Predictions of a model fitted to DFT (not first-principles results):

Q: What does ML-r2SCAN meta-GGA give for trigonal La₂CeYGa₄Pd₄ (P-3m1)?
A: The ratio of absorption cross-section to particle volume for a small sphere suspended in water at wavelengths of 400 to 700 nm is 24.3 μm²/μm³.